In place of calculations or measurements, all entries below give a machine-learned model's estimate of what the named method would yield. Some random noise has been added.

The estimated r2SCAN data give the segregation energy (dopant energy at the best interface site minus that inside the semiconductor) for the Fe_i defect at the Ge(110) face beneath a layer of Co (remark: an idealized interface) as about -2.87 eV.
We consider orthorhombic Si2N2O containing the Pt_N substitutional defect and the C-on-O substitution as nearest neighbours, for which the estimated HSE06 pair binding strength (energy by which the neutral pair lies below its separate neutral constituents) is 1.5 eV.
In the case of the first-neighbour pair formed by a single Zr interstitial and the Al-on-Ge substitution in SiGe, the pair binding energy (energy of the isolated neutral defects minus that of the neutral pair) from estimated HSE06 is 1.6 eV.
With the estimated HSE06 functional, the complex binding energy (sum of the two neutral formation energies minus that of the neutral pair) for a pair of adjacent defects in diamond comprising Al at a site normally held by C and an interstitial Li atom works out to about 4.64 eV.
For germanium with one Ru atom in an interstitial position sitting right next to an extra H atom between lattice sites (remark: all defects neutral), estimated HSE06 gives the defect-defect binding energy as about 1.5 eV.
